Approximate values from a learned model for real and hypothetical materials (not simulated directly)

We ran ML-r2SCAN on Sr2Ni5B4 (C2/m, No. 12) and found that its permittivity at 633 nm (ε2) is 16.
When Fe6Co7Cu6Ni3 (I4/m, No. 87) is calculated with ML-r2SCAN, the permittivity at 633 nm (ε2) is 21.
We ran ML-r2SCAN on Zr2Cd3 (I4/mmm) and found that its permittivity at 633 nm (ε2) is 17.
We ran ML-r2SCAN on La3CrGa10Ir3Pd (I4mm) and found that its permittivity at 633 nm (ε2) is 18.
We ran ML-r2SCAN on Pt2AgB (R3m, No. 160) and found that its permittivity at 633 nm (ε2) is 18.
We ran ML-r2SCAN on Ba5Y4Al15Ni3Ag (Pc) and found that its permittivity at 633 nm (ε2) is 21.
We ran ML-r2SCAN on ordered ZrGe0.5Si0.5 (P21/m, No. 11) and found that its permittivity at 633 nm (ε2) is 19.
We ran ML-r2SCAN on Sc6Al2GaPd3 (P-3m1, No. 164) and found that its permittivity at 633 nm (ε2) is 12.
When In2Si9Zn (P4/mmm, No. 123) is calculated with ML-r2SCAN, the permittivity at 633 nm (ε2) is 17.
When ErMn2Si2 (I4/mmm, No. 139) is calculated with ML-r2SCAN, the permittivity at 633 nm (ε2) is 20.
We ran ML-r2SCAN on BrIrFeB2 (I-4m2, No. 119) and found that its permittivity at 633 nm (ε2) is 12.
We ran ML-r2SCAN on SrPdCuSb2 (P4/nmm) and found that its permittivity at 633 nm (ε2) is 6.
We ran ML-r2SCAN on Sr3Sc3Ga2Ir2 (Pmmn, No. 59) and found that its permittivity at 633 nm (ε2) is 16.
When BaLaPd2Ga4 (Amm2, No. 38) is calculated with ML-r2SCAN, the permittivity at 633 nm (ε2) is 16.
When ZrAu2Cd (Pmmn, No. 59) is calculated with ML-r2SCAN, the permittivity at 633 nm (ε2) is 16.
When Yb2PdAl8 (P4/mmm, No. 123) is calculated with ML-r2SCAN, the permittivity at 633 nm (ε2) is 28.